Approximate values: calculated results with some random noise added.

In the approximate HSE06 description of Ge substituting for Al or Ga at the Al0.25Ga0.75As/GaAs(001) interface (1.56×10¹⁴ cm⁻²), the segregation energy from bulk Al0.25Ga0.75As is about 0.01 eV.
What does approximate r2SCAN give for the segregation energy from bulk GaAs of Ge substituting for Ga or In at the In0.25Ga0.75As/GaAs(001) interface (0.78×10¹⁴ cm⁻²)? about 0.0 eV.
The segregation energy from bulk Ge for the Si0.5Ge0.5/Ge(001) heterojunction with H incorporated interstitially at the interface (0.78×10¹⁴ cm⁻²) (remark: the alloy is an ordered stand-in), according to approximate r2SCAN, is -0.11 eV.
When Te substituting for As or P at the In0.5Al0.5As/InP(001) interface (1.43×10¹⁴ cm⁻²) is treated with approximate r2SCAN, the segregation energy from bulk InP is about -0.01 eV.
The approximate HSE06 result for the segregation energy from bulk Al0.25Ga0.75N of Cl as an interstitial at the interface of Al0.25Ga0.75N on GaN(0001) (2.85×10¹⁴ per cm²) (remark: a nearly equal site gives another shift) is -0.09 eV.
